Surrogate-model predictions

Calculations on a complex of Ba at a site normally held by Si and Na at an interstitial site at nearest-neighbour separation in 4H-SiC with estimated HSE06 yield a complex binding energy, Ba_Si(-2) + Na_i(+1) → Ba_Si–Na_i(-1) of 1.47 eV.
Calculations on the nearest-neighbour configuration of W occupying one Hf site and a single Fe atom replacing Hf in polar orthorhombic HfO2 (Pca21) with ML-estimated HSE06 (remark: shallow levels aren't counted) yield a ε(-2/-3) − E_V of 5.07 eV.
Calculations on W in place of one Al atom beside substitutional Mn on the Al sublattice in wurtzite AlN (P63mc) with ML-estimated HSE06 yield a E_B (neutral) of 2.45 eV.